Estimated by a model fitted to DFT

formula  symmetry  system  functional  binding energy of the complex ((Hf_Zn-Si_In)[+3] from Hf_Zn[+2] + Si_In[+1], isolated defects minus complex) [eV]
InGaZnO4  P2/m  defect pair of silicon replacing indium and hafnium replacing zinc, an ordered alloy  surrogate HSE06  -0.23